- Ca3F3P in Pm-3m, no. 221: ML-r²SCAN+rVV10 formation energy from the elements -3.18 eV atom⁻¹
- Na2NiO4Ti in Pbcm, no. 57: ML-hybrid DFT (HSE06) estimated E_gap 3.99 eV
- Sr(111)–YOF(0001) interface: ML-r²SCAN+rVV10 (remark: this method failed a lab check) work of separation W_sep 0.42 J m⁻²
- Ti3Au/4H-SiC(0001): ML-r²SCAN with HSE06 band edges (remark: this method failed a lab check) n-type Schottky barrier height 1.01 eV
- Hg2Li3Mg2Na2S14Tl5 in C2/m, no. 12, (711) surface: ML-DFT (r2SCAN) VBM depth below vacuum 5.63 eV
- Be2Si2As3P in C2, Hf on Si's site: ML-r²SCAN with HSE06 band edges (remark: further charges may be stable) ε(0/+) − E_v 0.01 eV
- BaRh3Si2 in P6/mmm: ML-DFT (r2SCAN) free-carrier plasma frequency 4.80 eV
- Rh3Te2/AlSb(001): ML-DFT (r2SCAN) interface energy E_int -0.16 J m⁻²